{"formula": "Y₆Tl₂ZnSiS₁₅", "sg": "#25", "case": "Ge_Tl, in the growth that favours it most", "xc": "ML-r2SCAN+rVV10 with HSE06 band edges", "remark": "further charges may be stable", "formation energy with the Fermi level at midgap [eV]": 0.29}
{"formula": "kesterite-type Cu₂MgSnSe₄", "case": "Cr_Cu, in the growth that favours it most", "xc": "ML-r2SCAN with HSE06 band edges", "remark": "further charges may be stable", "formation energy with the Fermi level at midgap [eV]": 1.31}